Properties predicted by machine learning.

[ML-r2SCAN] amorphous As67Y33 oxynitride with 12% N (remark: a learned potential made the glass): formation energy = -2.32 eV per atom
[ML-r²SCAN+D3] amorphous Ge15Te64Se21 (remark: a learned potential made the glass): formation energy = 0.03 eV per atom
[ML-r²SCAN+D3] amorphous Ga0.14Ge0.16Te0.7 (remark: a learned potential made the glass): formation energy = -0.05 eV per atom
[ML-r2SCAN] amorphous Si46La30Li24 oxide (remark: a learned potential made the glass): formation energy = -3.16 eV per atom
[ML-r²SCAN+D3] amorphous Ge0.1Si0.08Sb0.21Te0.61 (remark: a learned potential made the glass): formation energy = 0.02 eV per atom
[ML-r²SCAN+D3] amorphous As47Si27Te26 (remark: a learned potential made the glass): formation energy = 0.04 eV per atom
[ML-r2SCAN] amorphous Al0.57Y0.3Si0.13O1.565 (remark: a learned potential made the glass): formation energy = -3.31 eV per atom
[ML-r²SCAN+D3] amorphous Ge24Se76 (remark: a learned potential made the glass): formation energy = -0.12 eV per atom
[ML-r2SCAN] amorphous Al0.67Sr0.27Si0.06O1.395 (remark: a learned potential made the glass): formation energy = -3.18 eV per atom
[ML-r²SCAN+D3] amorphous As30Ge25Te45 (remark: a learned potential made the glass): formation energy = 0.09 eV per atom
[ML-r2SCAN] amorphous Al0.44Mg0.39Si0.17O1.39 (remark: a learned potential made the glass): formation energy = -3.00 eV per atom
[ML-r²SCAN+D3] amorphous Ge23Si20Te57 (remark: a learned potential made the glass): formation energy = 0.06 eV per atom